Estimates, from a fitted model

Columns: ML-estimated dielectric constant; ML-estimated volume per atom [Å³]; ML-estimated formation enthalpy [eV atom⁻¹]
SnRu₇O₁₆ (space group No. 71) = 19.4 10.64 -1.19
LiNbSrO₄ = 17.3 13.23 -2.99
Ca₂TiO₄ (space group No. 139) = 55 12.26 -3.42
TaFeTiO₆ = 37.9 11.15 -2.77
La₀.₀₅O₃Pr₀.₉₅Sc = 24.9 13.11 -3.89
BeAl₀.₈SiBi₀.₂HO₅ = 8.6 9.11 -2.75
Ce₂AgTe₄O₁₁F₃ = 12.7 15.49 -2.10
Y₂CoO₆ = 13.9 12.59 -2.57
Lu₂Co₃O₆ = 13.5 12.06 -2.44
NaTmTiSe4 = 19.6 24.7 -1.55
K₂SrAs₂O₇ = 8.3 16.09 -2.16
NaAg₂AsO₄ = 8.5 14.19 -1.19
Ba₁.₇Zn₀.₃CdTeO₆ = 15.3 14.36 -2.18
BeAlSiS4(SH) = 7.1 18.19 -0.97
Sr2CaGe2O7 = 10.4 15.15 -2.78
SrHf0.1Ti0.9O3 (space group Pm-3m) = 278 12.03 -3.48